## (03-32) trigonal La₂YGa₁₈ surface in P321
ML-r2SCAN meta-GGA results
WF: 4.06 eV

## Os₃Sr/amorphous Al₂O₃
ML-r2SCAN meta-GGA results
remark: a learned potential made the glass; this method failed a lab check
gate electrode EWF: 3.30 eV

## (311) cubic Sc₆Mg₂Sn surface in Fm-3m
ML-r2SCAN meta-GGA results
WF: 3.42 eV

## Sn(100)/Cd(0001) stack, coincidence cell 2
ML-r2SCAN+rVV10 results
remark: this method failed a lab check
work per unit area to separate the interface into two free surfaces: 0.83 J/m^2

## V₃B₄(110)/cubic ZnS(110) contact
ML-r2SCAN+rVV10 with HSE06 band edges results
remark: this method failed a lab check
Schottky barrier height for electrons: 1.06 eV

## hexagonal Sc in P6/mmm, dilute Mn impurity
ML-r2SCAN meta-GGA results
solution energy referenced to the solute's elemental chemical potential: 0.23 eV

## Ag₀.₅K₀.₅TaO₃/Na₀.₅K₀.₅NbO₃ grown on PbSnO₃(001)
an ML model of a dielectric-dependent hybrid + SOC results
remark: this method failed a lab check
conduction-band offset (K₀.₅Na₀.₅NbO₃ minus K₀.₅Ag₀.₅TaO₃): -0.66 eV

## (101) orthorhombic SrPbO₃ surface in Pnma
ML-r2SCAN meta-GGA results
specific surface energy: 1.02 J/m^2

## trigonal Pm₈HfNi₃Mo in P3m1
ML-r2SCAN meta-GGA results
E_f: -0.06 eV/atom

## C14H8N6O2 in P21/c
ML-r2SCAN+rVV10 results
mh: 5.4 m0

## monoclinic La₂Au in C2/m
ML-r2SCAN meta-GGA results
E_f: -0.60 eV/atom

## tetragonal HfTiGe₃ in P4/mmm
ML-r2SCAN meta-GGA results
ρ(300 K): 27.8 μΩ cm